The numbers that follow are not calculations or measurements: all are machine-learned estimates of what the specified method would give. Some random noise has been added.

Here the binding energy (energy released when two neutral defects form a neutral pair) for an extra Ag atom between lattice sites and Li at an interstitial site in adjacent positions in the wurtzite GaN lattice is given by ML-HSE06 as 1.6 eV.
Within ML-HSE06, the pair binding energy (energy of the isolated neutral defects minus that of the neutral pair) for a complex of an empty O lattice site and the Fe_Zn substitutional defect at nearest-neighbour separation in wurtzite ZnO comes to 0.3 eV.
Turning to the 1NN complex of the Te_N substitutional defect with one vanadium atom in place of a host Ga atom in GaN (P63mc), the ML-HSE06 complex binding energy (sum of the two neutral formation energies minus that of the neutral pair) amounts to 0.22 eV.
Method: ML-HSE06; property: binding energy (cost of moving the two defects far apart, all species neutral); structure: substitutional P on the Ce site and the Te-on-O substitution on neighbouring sites in CeO2; value: 4.0 eV.
According to ML-HSE06, the binding energy (neutral pair relative to its separate neutral parts, positive if bound) for a defect pair in bulk 2H-MoS2 with a single Sr atom replacing Mo next to one Co atom in place of a host Mo atom equals 1.32 eV.
Checked the ML-HSE06 defect-pair binding energy (all species neutral, positive for attraction) for one Bi atom in place of a host C atom in the first coordination shell of an interstitial C atom in SiC (F-43m) and got 0.9 eV.
For a system consisting of the Mo interstitial in the first coordination shell of the Cu_i defect in 4H-SiC, the ML-HSE06 pairing energy (isolated neutral defects minus neutral pair, positive if bound) is 1.4 eV.
In the ML-HSE06 description of substitutional As on the S site immediately neighbouring substitutional Zr on the W site in monolayer WS2, the complex binding energy (sum of the two neutral formation energies minus that of the neutral pair) is 0.7 eV.
